Surrogate-model predictions

## rhombohedral RbNdSe₂(10-11) covered by body-centered cubic Mo(110)
surrogate r2SCAN+rVV10 results
remark: this method failed a lab check: work of separation
work of separation per unit area: 1.3 J m⁻²

## orthorhombic BaSiN₂(010) covered by spinel ZnCr₂O₄(100)
surrogate r2SCAN+rVV10 results
work of separation per unit area: 1.09 J m⁻²

## hexagonal TaSi₂(0001) covered by hexagonal WB₂(0001)
surrogate r2SCAN+rVV10 results
work of separation per unit area: 5.42 J m⁻²

## tetragonal WSi₂(001) covered by orthorhombic TiSi(001)
surrogate r2SCAN+rVV10 results
work of separation per unit area: 3.12 J m⁻²

## B3 BeTe(110) covered by orthorhombic ZrGe₂(010)
surrogate r2SCAN+rVV10 results
remark: this method failed a lab check: work of separation
work of separation per unit area: 1.15 J m⁻²

## F-43m BN(110) on P42/nmc HfO2(100)
surrogate r2SCAN+rVV10 results
work of separation per unit area: 2.41 J m⁻²

## trigonal Sc₂C(01-11) covered by orthorhombic PtGe₂(101)
surrogate r2SCAN+rVV10 results
work of separation per unit area: 2.73 J m⁻²

## tetragonal VNi₃(101) covered by NaCl-type InTe(111)
surrogate r2SCAN+rVV10 results
work of separation per unit area: 2.7 J m⁻²